The (01-12) surface of Mn13Ge2 [P-3m1] was studied in ML-r²SCAN, where its surface formation energy equals 1.46 J m-2. Within ML-r²SCAN, the (01-11) O6Sc2Te surface [P321] is found to have a surface formation energy of 1.33 J m-2. the (10-11) PtRu5 surface [P-62m] was studied in ML-r²SCAN, where its surface formation energy equals 3.12 J m-2. Within ML-r²SCAN, the (1 0 0) CaNiO2 surface [Pna21] is found to have a surface formation energy of 0.89 J m-2. the (0 0 1) B5Y surface [P21/m] was studied in ML-r²SCAN, where its surface formation energy equals 2.22 J m-2. Within ML-r²SCAN, the (2 0 -1) Pd5Te2 surface [C2/c] is found to have a surface formation energy of 0.66 J m-2. the (21-30) N3Th2Y surface [P63mc] was studied in ML-r²SCAN, where its surface formation energy equals 1.38 J m-2. Within ML-r²SCAN, the (20-21) C2CuTiV2 surface [P63/mmc] is found to have a surface formation energy of 2.26 J m-2. Within ML-r²SCAN, the (0 0 1) MoTi4 surface [Fmmm] is found to have a surface formation energy of 2.01 J m-2. the (0001) Cl2Er2P surface [P-3m1] was studied in ML-r²SCAN, where its surface formation energy equals 0.03 J m-2. the (0 2 1) BaBi7S13Y surface [P21/c] was studied in ML-r²SCAN, where its surface formation energy equals 0.40 J m-2. Within ML-r²SCAN, the (101) surface of C10H14O3S2 [P21] is found to have a surface formation energy of 0.05 J m-2. the (0 1 0) N6ReZr3 surface [Cmc21] was studied in ML-r²SCAN, where its surface formation energy equals 1.27 J m-2. the (0 1 0) ordered ThGe0.125Si0.875 surface [Cm] was studied in ML-r²SCAN, where its surface formation energy equals 1.26 J m-2. Within ML-r²SCAN, the (31-1) surface of Sr2HfTiN4 [Pc] is found to have a surface formation energy of 1.38 J m-2. The (10-11) surface of Nb3Mo3SnAl [R3] was studied in ML-r²SCAN, where its surface formation energy equals 2.47 J m-2. the (0 1 0) AgHf4In surface [Cmmm] was studied in ML-r²SCAN, where its surface formation energy equals 1.60 J m-2. Within ML-r²SCAN, the (1 2 1) Co4La3Sn4 surface [Immm] is found to have a surface formation energy of 0.95 J m-2. the (1110) Be3Cu29Ge8La4 surface [I-4m2] was studied in ML-r²SCAN, where its surface formation energy equals 1.37 J m-2. Within ML-r²SCAN, the (0 0 1) Be4TcW surface [Pmmn] is found to have a surface formation energy of 2.81 J m-2. Within ML-r²SCAN, the (001) surface of Hf3Zr6C8 [P4mm] is found to have a surface formation energy of 1.69 J m-2. The (01-15) surface of Ca2Mg2Te3Pt12 [R-3m] was studied in ML-r²SCAN, where its surface formation energy equals 1.04 J m-2. The (110) surface of Y5Mg2Sn5Rh3 [P4/n] was studied in ML-r²SCAN, where its surface formation energy equals 1.18 J m-2. the (1 1 6) Au13Co2Mg3Pt2Sc4 surface [I4/mmm] was studied in ML-RPBE, where its surface formation energy equals 0.93 J m-2.